Machine-learning estimates, not calculations

4H-SiC, nearest-neighbour pair of one Lu atom in place of a host Si atom and the Sc-on-Si substitution
functional: estimated HSE06
binding energy (attraction positive) for Lu_Si(+1) + Sc_Si(0) → Lu_Si–Sc_Si(+1): 0.15 eV

HfO2, diffusing Fe interstitials carrying total charge +2, polar orthorhombic
functional: estimated HSE06
rate-limiting migration barrier: 2.75 eV